Compound, Method, Remark, ΔEc (second layer relative to the first layer) [eV]
KNb0.5Ta0.5O3/LaGaO3 heterojunction grown on CaZr0.75Ti0.25O3(001), an ML model of a dielectric-dependent hybrid+SOC, this method failed a lab check, 2.28
β-AlGa0.75In0.25O3/β-AlGa0.5In0.5O3 heterojunction grown on β-Al1.25In0.25Ga0.5O3(001), an ML model of a dielectric-dependent hybrid+SOC, this method failed a lab check, -0.44
β-Al1.5In0.25Ga0.25O3/β-AlGaO3 heterojunction grown on β-Al1.5In0.25Ga0.25O3(001), an ML model of a dielectric-dependent hybrid+SOC, this method failed a lab check, 0.07
CaSnO3/NaSbO3 heterojunction grown on Sr0.5Pb0.5TiO3(001), an ML model of a dielectric-dependent hybrid+SOC, this method failed a lab check, -1.99